A machine-learned model estimated all of the following values to approximate the stated functional; they are not calculations or measurements. Some random noise has been added.

Modelling interstitial Cr next to interstitial Li in diamond cubic Si (Fd-3m) with ML-HSE06 hybrid DFT, one finds that the binding energy of the complex (neutral pair from neutral constituents, energy released on pairing) is 0.6 eV.
ML-HSE06 hybrid DFT puts the pairing energy (neutral pair from neutral constituents, > 0 is attractive) for indium at the silicon position neighboring the chromium interstitial in zinc-blende Si0.5Ge0.5 (long-range-ordered alloy) at 1.03 eV.
Next is Sb_Ge-Si_Ge in Ge, where ML-HSE06 hybrid DFT puts the binding energy (positive if they attract) (between neutral defects) at 0.1 eV.
For a system consisting of the B–Li complex (Bᵢ–Liᵢ) in germanium, the ML-HSE06 hybrid DFT binding energy E_b (energy released on pairing) for neutral pair from neutral constituents is 1.36 eV.
